Predictions of a model fitted to DFT for materials that may not exist:

* Ge$_2$GaSbSe$_5$ [#36]: ML-r2SCAN+rVV10 vibrational free energy (100 K) 17.5 meV/atom
* Mg$_8$Nb$_5$Ni$_4$Ge$_4$B [#8]: ML-r2SCAN meta-GGA vibrational free energy (100 K) 39.2 meV/atom
* Li3AgNp2S6 [C2/m]: ML-r2SCAN meta-GGA vibrational free energy (100 K) 28.9 meV/atom
* Zn$_2$BiAs$_3$S$_8$ [#113]: ML-r2SCAN meta-GGA vibrational free energy (100 K) 30.2 meV/atom